Machine-learning estimates, not calculations

{"formula": "iridium monosilicide (010) on ruthenium dioxide (101)", "xc": "surrogate r2SCAN+rVV10", "ideal work of separation (W_sep) [J m⁻²]": 2.93}
{"formula": "Ru₄Si₃(010) on cobalt distannide (110)", "xc": "surrogate r2SCAN+rVV10", "ideal work of separation (W_sep) [J m⁻²]": 2.55}
{"formula": "barium stannate (110) on lutetium titanate (110)", "xc": "surrogate r2SCAN+rVV10", "ideal work of separation (W_sep) [J m⁻²]": 1.53}
{"formula": "ditungsten carbide (101) on technetium(0001)", "xc": "surrogate r2SCAN+rVV10", "ideal work of separation (W_sep) [J m⁻²]": 4.86}
{"formula": "ruthenium aluminide (110) in contact with magnesium tungstate (1̄11)", "xc": "surrogate r2SCAN+rVV10", "remark": "this method failed a lab check: a work of adhesion's change between two substrates", "separation work [J m⁻²]": 1.24}
{"formula": "sodium iodide (110) on calcium zirconate (100)", "xc": "surrogate r2SCAN+rVV10", "ideal work of separation (W_sep) [J m⁻²]": 0.58}
{"formula": "PtSb(101̄1) on tungsten ditelluride (001)", "xc": "surrogate r2SCAN+rVV10", "ideal work of separation (W_sep) [J m⁻²]": 0.99}
{"formula": "cadmium telluride (111)B on lead iodide (0001)", "xc": "surrogate r2SCAN+rVV10", "ideal work of separation (W_sep) [J m⁻²]": 0.22}
{"formula": "I41md NbP(101) on F-43m GaN(100)", "xc": "surrogate r2SCAN+rVV10", "remark": "this method failed a lab check: work of separation", "ideal work of separation (W_sep) [J m⁻²]": 3.56}
{"formula": "TaRu(110) on titanium hydride (112)", "xc": "surrogate r2SCAN+rVV10", "ideal work of separation (W_sep) [J m⁻²]": 3.07}
{"formula": "aluminum(110) on potassium hydride (100)", "xc": "surrogate r2SCAN+rVV10", "remark": "this method failed a lab check: work of separation", "ideal work of separation (W_sep) [J m⁻²]": 0.64}
{"formula": "barium metasilicate (001) on indium arsenide (110)", "xc": "surrogate r2SCAN+rVV10", "ideal work of separation (W_sep) [J m⁻²]": 0.38}